Estimated by a model fitted to DFT

When B on Hf's site next to a vacancy of O in monoclinic HfO2 (P21/c) is calculated with ML-HSE06, the complex binding energy ((B_{Hf}–V_{O})× from B_{Hf}′ + V_{O}•, positive means attraction) is 1.13 eV.

When Ge on the Si site next to Mg on the C site in beta-SiC is calculated with estimated HSE06 (remark: shallow levels aren't counted), the (+/2+) double donor level above the valence band is 0.61 eV.

When Cd on the Al site next to Cd on the Al site in alpha-Al2O3 is calculated with surrogate HSE06, the complex binding energy (neutral pair from neutral constituents, positive means attraction) is 0.35 eV.

When interstitial Cu next to interstitial Cu in diamond cubic Si (Fd-3m, cubic) is calculated with estimated HSE06, the complex binding energy (neutral pair from neutral constituents, positive means attraction) is 0.63 eV.